Values estimated by a neural network for real and hypothetical materials (not simulated directly):

Calculations on La24 O60 Sn1 Ti11 (Pm, no. 6) with ML-r²SCAN yield a bulk modulus of 128 GPa. With ML-r²SCAN, we obtain for Al1 Au4 Ce2 In1 Zn4 (P2$_1$/c, no. 14) a bulk modulus of 93 GPa. With ML-r2SCAN+rVV10, we obtain for LaAlSb (P4/nmm) a bulk modulus of 57 GPa. With ML-r²SCAN, we obtain for Ir3 Rh2 Y1 (P6/mmm, no. 191) a bulk modulus of 241 GPa. Calculations on Ag4 Cu1 Hg4 Li3 Si4 Te16 (I$\bar{4}$, no. 82) with ML-r²SCAN yield a bulk modulus of 37.5 GPa. With ML-r²SCAN, we obtain for Ac2 O7 Pt2 (Fd$\bar{3}$m, no. 227) a bulk modulus of 180 GPa. Calculations on Ac1 O6 Rh1 Tc1 (P312, no. 149) with ML-r²SCAN yield a bulk modulus of 142 GPa. With ML-r2SCAN+rVV10, we obtain for Ce2YbSb4 (P-4m2) a bulk modulus of 59 GPa.